Estimates from a network trained on simulations for materials that may not exist:

With ML-r²SCAN, we obtain for ZrTaN2 in P4/mmm a Poisson's ratio of 0.283.